# Output of a DFT surrogate for known or invented materials (not first-principles results)

La3Nd3P2O6(10-14) surface [R3] by ML-r2SCAN → surface energy γ 0.90 J m-2
Zr11Nb4GeO5(111) surface [I4/mmm] by ML-r2SCAN → surface energy γ 1.89 J m-2
ScNbO4(21-1) surface [P21/c] by ML-r2SCAN → surface energy γ 0.97 J m-2
Rb2PtCl6 [Fm-3m], (110) surface by ML-r2SCAN+rVV10 → surface energy γ 0.22 J m-2
RaLi2AcCu9Tc2Pd9(311) surface [Fm-3m] by ML-r2SCAN → surface energy γ 1.28 J m-2
Hg5Pd3(112) surface [I4/mcm] by ML-r2SCAN → surface energy γ 0.62 J m-2
Sr2CeO4(101) surface [Pbam] by ML-r2SCAN → surface energy γ 0.92 J m-2
Ir13Si2(221) surface [P-1] by ML-r2SCAN → surface energy γ 2.27 J m-2
YMg2 [P63/mmc], (11-28) surface by ML-r2SCAN → surface energy γ 1.01 J m-2
MgHg4Se5(101) surface [I-4] by ML-r2SCAN → surface energy γ 0.26 J m-2
Ta5Ga2Si3(01-12) surface [R-3m] by ML-r2SCAN → surface energy γ 1.99 J m-2
Ta5Ge2As [I4/mcm], (211) surface by ML-r2SCAN → surface energy γ 1.83 J m-2